Output of a DFT surrogate for real and hypothetical materials

dolomite-type BaSn(BO3)2 by ML-r²SCAN => gravimetric heat capacity at constant volume (298 K) 0.433 J g⁻¹ K⁻¹
BaGa2Si2O8 (C2/c), K substituting for Ba, under the most favorable growth conditions for the defect by ML-r2SCAN with HSE06 band edges (remark: further charges may be stable) => defect formation energy ΔHD,q (q = +1, EF = EV) 2.01 eV
Mn6Ga3Ni4Pd2 (P6/mmm) by ML-r²SCAN => total magnetic moment per atom 0.175 Bohr magnetons per atom
KBa3Cr3C6N5 (P1) by ML-r²SCAN => conduction-band Fröhlich electron–phonon coupling constant 2.62
Sc3NiPt2 (P4/mmm) by ML-r²SCAN => dip position in the reflection spectrum 440 nm
MgCr (Pm-3m) by ML-r²SCAN => DOS-weighted average phonon frequency ωav 196 1/cm
Na2CuPdF6 (P-1) by ML-r²SCAN => E_form (SOC) -2.19 eV per atom
LaCu11Al (C2/m) by ML-r²SCAN => mass per unit volume 8.18 g/cm3
Cs2AuI5 (P21) by ML-r2SCAN+rVV10 shifted to the HSE06 gap => α at 589 nm (direct transitions only) 29.0 per μm
magnesium pyroarsenate (C2/m) by ML-r²SCAN => Poisson's coefficient ν 0.297
LaTiSiO4N (Cc) by ML-r2SCAN+rVV10 shifted to the HSE06 gap => optical birefringence at 589 nm 0.197
In5Ga5SnRh5 (Pbam) by ML-r²SCAN => imaginary part of the interband dielectric function at 3 eV 15.4
C7H4KNO2S2 (P21/c) by ML-r2SCAN+rVV10 => hole effective mass along the c axis 4.8 m₀
SrMgOTe (P63mc) by ML-r²SCAN => total magnetic moment per atom 0.000 Bohr magnetons per atom
TiTa3C (Pnma) by ML-r²SCAN => root-mean-square Fermi velocity 2.80 ×10⁵ m/s
Tl2O2(CN2) (P-3m1), at 300 K by ML-r²SCAN => phonon thermal conductivity (κph) 1.09 W/(m·K)